Crystal; Symmetry; Theory; Resistivity at 300 K [μΩ cm]
CaFe₃B; Pm3̄m, No. 221; ML-DFT-PBEsol; 43